formula  space group  method  density-of-states mass m_d* for holes [m_0]
Rb₂KFeCl₆  Fm3̄m  ML-r2SCAN+U+rVV10  6.8
Sr₅Ca₃Pd₇HfO₂₄  Cm  ML-r2SCAN+U  5.1
FrScMn₂HgS₅  Cmcm  ML-r2SCAN+rVV10  4.6
LiCoPdO₄  Imma  ML-r2SCAN+U  7.5
C₈H₁₂HgN₂Si₂  C2/c  ML-r2SCAN+rVV10  5.9
C12H17BO5As  P-1  ML-r2SCAN+rVV10  8.5
RbVH₂F₈  P1̄  ML-r2SCAN+rVV10  17.9
CaMo₂S₄  Pmmn  ML-r2SCAN+U  2.38
TiCu₃Sb₄P₁₄O₄₈  Pm  ML-r2SCAN meta-GGA  5.3
Na4GaSn3CN3  P-1  ML-r2SCAN meta-GGA  1.55
LiGd₄NiO₈  Cmmm  ML-r2SCAN+U  4.9
BeZnCd₅HgTe₈  P1  ML-r2SCAN+rVV10  1.06
Li2ZnTiO4  I-4  ML-r2SCAN meta-GGA  8.0
AlCO₂N  C2/c  ML-r2SCAN meta-GGA  4.3
Sr2Cu2HfSe5  C2/m  ML-r2SCAN meta-GGA  0.95
MgInTeO₄  P4₁22  ML-r2SCAN+U  7.8
Mg₂ScTaO₆  R3  ML-r2SCAN meta-GGA  7.7
ordered Hf₀.₅Zr₀.₅Bi₂  C2  ML-r2SCAN+rVV10  1.35
MnSnF6  R-3  ML-r2SCAN+U  12.2
Sr₆TmSc(BO₃)₆  R3̄  ML-r2SCAN meta-GGA  16.7
C14I20O6  Cmmm  ML-r2SCAN+rVV10  3.27
Ba₁₂H₁₂Cl₄N₂O₄  P1  ML-r2SCAN+rVV10  7.8
C₅H₈Li₂N₄  Pnma  ML-r2SCAN+rVV10  8.9
MgZrMoO6  P42nm  ML-r2SCAN+U  2.29
BaGdZn₂Te₃AuS₃  Cmcm  ML-r2SCAN+rVV10  0.86
YMnSbO₆  P3̄1c  ML-r2SCAN meta-GGA  8.8
Ba2AlSe4  P21/c  ML-r2SCAN+rVV10  3.49
NaMnVO₄  Pnma  ML-r2SCAN+U  10.7
tavorite LiV(PO₄)(OH)  -  ML-r2SCAN+U  6.5
SiSeF₈  P2₁2₁2₁  ML-r2SCAN+rVV10  16.1
ordered Cs₀.₇₅Rb₀.₂₅H  P6₃mc  ML-r2SCAN+rVV10  1.68
CaScAgS₃  C2/c  ML-r2SCAN+rVV10  0.83